Surrogate-model predictions

Calculations on Pd(111) on a MgB-ended MgB2(10−14) substrate with ML-estimated r2SCAN+rVV10 (remark: this method has passed no lab check, and failed one on pairs that react) yield an interfacial cleavage energy of 3.6 J m⁻².